Estimates from a network trained on simulations for possibly hypothetical materials (not simulated directly)

[ML-r²SCAN with HSE06's shift] amorphous Si79P21 oxynitride with 52% N (remark: a learned potential made the glass; this method failed a lab check): predicted Tauc gap = 5.15 eV
[ML-r²SCAN with HSE06's shift] a-Si₀.₇₃Ca₀.₂₇O₀.₅₄₈N₀.₇₈₈ (remark: a learned potential made the glass; this method failed a lab check): predicted Tauc gap = 4.91 eV
[ML-r²SCAN with HSE06's shift] amorphous 30.7La₂O₃·57.5SiO₂·11.8TiO₂ (remark: a learned potential made the glass; this method failed a lab check): predicted Tauc gap = 4.86 eV
[ML-r²SCAN with HSE06's shift] amorphous 40.7SiO₂·33ZnO·9.9Ga₂O₃·16.5WO₃ (remark: a learned potential made the glass; this method failed a lab check): predicted Tauc gap = 4.51 eV
[ML-r²SCAN with HSE06's shift] amorphous 55ZrO₂·45MgO (remark: a learned potential made the glass; this method failed a lab check): predicted Tauc gap = 5.31 eV
[ML-r²SCAN with HSE06's shift] a-Ge₇Te₄₆Se₄₇ (remark: a learned potential made the glass; this method failed a lab check): predicted Tauc gap = 0.79 eV
[ML-r²SCAN with HSE06's shift] amorphous Al39Fe33Si28 oxide (remark: a learned potential made the glass; this method failed a lab check): predicted Tauc gap = 4.35 eV
[ML-r²SCAN with HSE06's shift] amorphous 85.1SiO₂·10.3B₂O₃·4.6Y₂O₃ (remark: a learned potential made the glass; this method failed a lab check): predicted Tauc gap = 7.00 eV